{"compound": "amorphous Fe55K29P10Ge6 oxide", "method": "ML-r2SCAN meta-GGA", "remark": "a learned potential made the glass", "static dielectric constant": 9.2}
{"compound": "amorphous Si55Mg26In15Ni4 oxide", "method": "ML-r2SCAN+rVV10", "remark": "a learned potential made the glass", "density [g/cm³]": 3.33}